Surrogate-model predictions

surrogate HSE06 predicts that one N atom in place of a host As atom in the first coordination shell of Mg substituting for Al in zinc-blende AlAs has a binding energy with pair and constituents neutral of 0.71 eV.